Machine-learning estimates for known or invented materials.

Formula & Symmetry & Case & Functional & Remark & Result \\
\hline
Pd13Te3(111)/YNiSb(110) stack, fit 2 & - & - & ML-r²SCAN+rVV10 & this method failed a lab check & work of separation W_sep 2.8 J/m² \\
amorphous Ge0.09As0.18Sb0.02Se0.71 & - & - & ML-r²SCAN+D3 & a learned potential made the glass & formation energy per atom -0.1 eV per atom \\
SiC & P63mc & In on Si's site & an ML model of the study of a defect (r²SCAN, against HSE06's band edges) & further charges may be stable & formation energy of the defect with the Fermi level at mid-gap, under growth conditions that favour it 3.2 eV \\
Bi(0001)/Sr-terminated SrSnO3(010) & - & - & ML-r²SCAN+rVV10 & this method failed a lab check & work of separation W_sep 0.4 J/m² \\